# Surrogate-model predictions for materials that may not exist (not calculations)

| Crystal | Symmetry | Case | Method | Remark | Result |
|---|---|---|---|---|---|
| InxAl1−xN (x = 0.3125)/AlxGa1−xN (x = 0.5) heterojunction on a (10−10) GaN substrate | - | - | ML-HSE06+SOC | this method failed a lab check | valence band lineup (first layer measured from the second layer) 0.19 eV |
| glassy Al0.41Nb0.3Hf0.29O1.615N0.22 | - | - | ML-r²SCAN+rVV10 | a learned potential made the glass | E-modulus 139 GPa |
| AlxGa1−xAs (x = 0.25)/InxGa1−xAs (x = 0.8125) heterojunction on a (001) AlP0.625Sb0.375 substrate | - | - | ML-HSE06+SOC | this method failed a lab check | valence band lineup (first layer measured from the second layer) -0.30 eV |
| Ra2Zr3Ta6Po2BiTe | R3 | - | ML-r²SCAN | - | shear modulus μ 31.3 GPa |
| LaPdBi2 | P4/nmm | vacancy-mediated Bi self-diffusion, path: the easiest | ML-r²SCAN+rVV10 on a learned potential's paths | - | migration barrier 0.72 eV |
| Zr6Cu7Zn16 | Fm-3m | Cu–Zn antisite pair, charge: 0 | ML-r²SCAN | - | formation energy of a close antisite pair 0.08 eV |
| CdSe/MgSe heterojunction on a (001) InP substrate | - | - | ML-HSE06+SOC | this method failed a lab check | valence band lineup (first layer measured from the second layer) 0.92 eV |
| Y4Tl10GeBi2Te15 | Cm | V_Te^0 center, Te-rich | ML-r²SCAN+D4 | - | formation energy E_f 1.83 eV |
| CsRb4KSb2 | P-6m2 | - | ML-r²SCAN+rVV10 | - | hole effective mass 2.55 m₀ |
| Li impurity in Pt at T = 500 K | - | - | ML-r²SCAN | - | free energy of grain boundary segregation 0.00 eV |
| BaCa2(HfO3)2F2 | Cmcm | V_O center | ML-r²SCAN with HSE06 band edges | further charges may be stable | transition level ε(+1/0) measured from the VBM 4.21 eV |
| Ta (110) on top of CuAlO2 (01−12) (delafossite type) | - | - | ML-r²SCAN+rVV10 | this method failed a lab check | interfacial work of separation 2.33 J m⁻² |
| NbPt4Zn | F-43m | - | ML-r²SCAN | - | bare plasma frequency ω_pl 3.63 eV |
| YRhSi | P21/c | Si and Rh on each other's sites, charge: 0 | ML-r²SCAN | - | formation energy of a close antisite pair 1.97 eV |
| TiYVTb | P4/mmm | - | ML-r²SCAN | - | shear modulus μ 30.3 GPa |
| HgZn2Te3 | Cc | V_Te^0 center, Te-rich | ML-r²SCAN+rVV10 | - | formation energy E_f 2.00 eV |